Estimates, from a fitted model

For each compound: ML-estimated atomic volume [Å^3]; ML-estimated bulk modulus [GPa]; ML-estimated formation enthalpy [eV/atom]; ML-estimated Debye temperature [K]
LiVI3 (P63/mmc): 30, 20, -1.04, 146
N10H22I4Se2Sn: 13.3, 14, -0.16, 205
La3SmO: 28, 55, -1.33, 204
Ba2Mg2Sb2O: 27, 45, -1.52, 251
TaW (Imma, orthorhombic): 16.8, 260, -0.10, 301
Sn12As5: 26, 48, -0.08, 214
Zr5O3N1.8Cl0.2: 12.9, 200, -2.54, 466
K2CuF6: 14.5, 25, -2.20, 243